Machine-learning estimates, not calculations

wurtzite GaN, Cu–vacancy complex (Cuᵢ–V_Ga); ML-predicted HSE; binding energy of the complex for E_F at the VBM (energy cost of separating the pair) 1.38 eV
m-HfO₂, F–Be complex (Fᵢ–Be_Hf); ML-estimated HSE; binding energy of the complex for Be_Hf[-2] + Fᵢ[-1] ⇌ (Be_Hf–Fᵢ)[-3] (energy cost of separating the pair) 0.06 eV